Estimates, from a fitted model

Each compound, then its ML-estimated Debye temperature [K]
As8 Mn5 Sr7: 261
Sr2CuTe0.06W0.94O6: 362
Ta4TiC4 [I4/m]: 525
NiH2 (nickel(II) hydride): 589
Ga1 La1 N1 Ti3: 382
Fe1.11Rh0.89: 369
Eu1 Ge12 Ru4: 335
SrZnSn: 262
Nb0.93Hf0.07: 255
Cr2 Eu1 Si2: 366
Zr5.4Tm0.6FeBi2: 256
Al1 La6 O12: 392
B2 Ge1 W5: 404
Nb5Te8: 190
LaPdSi [I41md]: 242
Ba0.92Fe4Sb11.3176P0.7224: 302
Ce1 Li2 Sb2: 248
Ti3Al0.33Ga0.67: 449
As1 Pb1 Se2: 181
Ni1 O6 Pb3 Rh1: 238
Nb0.6Hf0.4: 182